Surrogate-model predictions

We ran ML-predicted r²SCAN on migration of the N_Si–Vac_Si pair in silicon carbide in P6_3mc, #186 (4H, 2+ charge state) and found that its migration barrier is 6.32 eV.
We ran ML-r²SCAN on B_i migration in germanium dioxide in P3_121, #152 (α-quartz, 1+ charge state) and found that its migration barrier is 1.69 eV.
We ran ML-predicted r²SCAN on migration of the F_Te–Vac_Te pair in zinc telluride (1+ charge state) and found that its migration barrier is 1.84 eV.
We ran surrogate r²SCAN on Fe migration by the vacancy mechanism in ZrO2 in P42/nmc (tetragonal, on Zr's site, paired with a vacancy of Zr, charge 0) and found that its migration barrier is 3.19 eV.
We ran surrogate r²SCAN on Cu_i migration in hafnium silicate in I4_1/amd, #141 (zircon-type, neutral charge state) and found that its migration barrier is 0.18 eV.
When Pt migration by the interstitial mechanism in SiO2 in P3221 (α-quartz, charge +1) is calculated with ML-estimated HSE, the migration barrier is 0.6 eV.
When Pt_i migration in IGZO in P2/m, #10 (ordered crystalline, 1+ charge state) is calculated with ML-estimated r²SCAN, the migration barrier is 1.08 eV.
When interstitial vanadium diffusion in beryllium oxide in P6_3mc, #186 (wurtzite, 1+ charge state) is calculated with estimated r²SCAN, the migration barrier is 1.85 eV.
When Fe_i migration in lithium tantalate in R3c, #161 (rhombohedral, neutral charge state) is calculated with ML-r²SCAN, the migration barrier is 0.75 eV.
We ran estimated r²SCAN on Ni migration by the interstitial mechanism in Y2O3 in Ia-3 (bixbyite, charge +1) and found that its migration barrier is 0.92 eV.
We ran surrogate r²SCAN on C_i migration in YAG in Ia-3d, #230 (garnet, 4+ charge state) and found that its migration barrier is 1.44 eV.
When N migration by the interstitial mechanism in GaP in F-43m (zinc-blende, charge -1) is calculated with estimated r²SCAN, the migration barrier is 1.48 eV.
We ran estimated r²SCAN on migration of the P_C–Vac_C pair in titanium carbide in Fm-3m, #225 (rock-salt) and found that its migration barrier is 4.17 eV.
When Ba_i migration in hafnium oxide in P2_1/c, #14 (monoclinic, 2+ charge state) is calculated with ML-estimated r²SCAN, the migration barrier is 2.14 eV.
When migration of the Te_O–Vac_O pair in alumina in C2/m, #12 (θ-phase, neutral charge state) is calculated with ML-HSE, the migration barrier is 4.27 eV.
We ran ML-r²SCAN on Hf_i migration in gallium antimonide (1+ charge state) and found that its migration barrier is 1.56 eV.